Formula	Space group	Method	dip reflectivity R_dip [%]
CaGa6Si4	No. 187	ML-r²SCAN	63.2
MnFe3B8	No. 6	ML-r²SCAN	45.1
Ta3Ni2Fe	No. 123	ML-r²SCAN	47.8
TiMgSi	No. 139	ML-r²SCAN	42.4
AlGa2Ag6Sn2Rh	No. 119	ML-r²SCAN	61.6
dicobalt silicide (Co2Si)	No. 189	ML-r²SCAN	47.5
Tm2Sc3Ga4Fe	I41/amd	ML-r²SCAN	43.8
Y2CoTe	No. 166	ML-r²SCAN+rVV10	35.8
ZrV4Ta5	No. 123	ML-r²SCAN	48.2
SrTiO2	No. 164	ML-r²SCAN+U	17.5
Pt5In3	No. 65	ML-r²SCAN	53.5
LaPd4Ag	F-43m	ML-r²SCAN	47.8
LaCuAuIn	No. 187	ML-r²SCAN	39.3
Zn2GaNi2Sn2Mo	No. 156	ML-r²SCAN	48.5
Ca6GaS2	No. 189	ML-r²SCAN	23.5
Cu2GeSe2S	No. 36	ML-r²SCAN	27.1
Ge3Co5	P4/mmm	ML-r²SCAN	43.0
Y2RhIrAl2	No. 2	ML-r²SCAN	45.9
Th4AuC2Sn	No. 187	ML-r²SCAN	39.9
Hf3Co7Ge4	No. 107	ML-r²SCAN	45.6
Sc3In2Sb2Pd7	No. 216	ML-r²SCAN	38.9
Sc6RuRh5	No. 65	ML-r²SCAN	30.9
GaFe3Co3C	No. 166	ML-r²SCAN	46.0
PdNi4Zn3	No. 123	ML-r²SCAN	45.4
BiRhTiO6	No. 149	ML-r²SCAN	13.8
La4Mn2Ni2Te9AsN2	No. 123	ML-r²SCAN+rVV10	35.0
Ti2CuAs	No. 38	ML-r²SCAN	44.0
LaMg10Cu2	No. 69	ML-r²SCAN	66.8
Ba2CoZn	R3m	ML-r²SCAN+rVV10	45.4
Bi5S8	No. 216	ML-r²SCAN+rVV10	28.2
ScAgSn	No. 194	ML-r²SCAN	42.9
Ba6Ag5P	No. 71	ML-r²SCAN	27.7